Estimated by a model fitted to DFT

crystal, functional, remark, result
orthorhombic MgSiN₂ (010) on tetragonal Zr₃GeO₈ (001), ML-r²SCAN+rVV10, -, work of separation (WoS) 2.94 J/m^2
I-42m NiSi3P4(100) on I-42m Cu2WS4(001), ML-r²SCAN+rVV10, -, work of separation (WoS) 0.21 J/m^2
film of Ta (110) on RuO₂ (100), ML-r²SCAN+rVV10, "this method has passed no lab check, and failed one on pairs that react", interfacial cleavage energy 5.25 J/m^2
α-B₆O (01-12) on cubic BeSe (100), ML-r²SCAN+rVV10, -, work of separation (WoS) 2.89 J/m^2
hexagonal Ni₃N (0001) on anti-ThCr2Si2-type Gd₂BiO₂ (101), ML-r²SCAN+rVV10, -, work of separation (WoS) 1.94 J/m^2
cubic SrS (100) on orthorhombic InGaN₂ (100) [wurtzite (11-20)], ML-r²SCAN+rVV10, -, work of separation (WoS) 0.78 J/m^2
monoclinic TaTe₂ (20-1) on trigonal IrGe₄ (0001), ML-r²SCAN+rVV10, -, work of separation (WoS) 1.01 J/m^2
hexagonal MoSe₂ (0001) on tetragonal Cu₂HgGeS₄ (001), ML-r²SCAN+rVV10, -, work of separation (WoS) 0.35 J/m^2